crystal, symmetry, functional, smallest eigenvalue of the unscreened plasma frequency tensor [eV]
N₄C₂AsSe, P6̄m2, ML-r2SCAN, 0.21